Y10Nb2P16S in C2/m, No. 12, (20-1) surface by ML-r²SCAN+rVV10 => workfunction 4.3 eV
Ti16C8BiAs7 in P-6m2, No. 187, (10-10) surface by ML-DFT (r2SCAN) => workfunction 4.3 eV
CsCu2B2 in I4/mmm, No. 139, (112) surface by ML-DFT (r2SCAN) => workfunction 2.6 eV
Fe3Zn in I4/mmm, No. 139, (213) surface by ML-DFT (r2SCAN) => workfunction 4.2 eV
Ca2Ga8Hf in Amm2, No. 38, (140) surface by ML-DFT (r2SCAN) => workfunction 3.8 eV
TiTa2Rh in P4mm, No. 99, (104) surface by ML-DFT (r2SCAN) => workfunction 4.5 eV
ZrBeB in P-6m2, (20-21) surface by ML-DFT (r2SCAN) => workfunction 3.8 eV
SrRhZn3 in P4/nmm, (001) surface by ML-DFT (r2SCAN) => workfunction 2.7 eV